Estimated by a model fitted to DFT

Compound; Functional; Remark; Work of separation [J/m²]
hexagonal Ru₇B₃(0001) on a trigonal CaO₂H₂(0001) substrate; ML-predicted r²SCAN+rVV10; this method failed a lab check: work of separation; 0.95
cubic HoRh(111) on a rhombohedral calcium carbonate (0001) substrate; ML-predicted r²SCAN+rVV10; this method failed a lab check: work of separation; 1.39
cubic HoTl(110) on a monoclinic aluminum niobate (110) substrate; ML-predicted r²SCAN+rVV10; this method failed a lab check: work of separation; 1.88
I41md NbP(101) on Fm-3m KCl(110); ML-predicted r²SCAN+rVV10; this method failed a lab check: work of separation; 0.53
cubic hafnium carbide (100) on a cubic ScPt₃(100) substrate; ML-predicted r²SCAN+rVV10; -; 2.85
cubic LaZn(111) on a cubic lithium(110) substrate; ML-predicted r²SCAN+rVV10; -; 1.31
orthorhombic cobalt monoboride (001) on an orthorhombic LiC(011) substrate; ML-predicted r²SCAN+rVV10; this method failed a lab check: work of separation; 1.78
Ta-terminated tantalum nitride (10−11) (tungsten carbide type) with an yttrium(0001) overlayer; ML-predicted r²SCAN+rVV10; this method has passed no lab check, and failed one on pairs that react; 3.1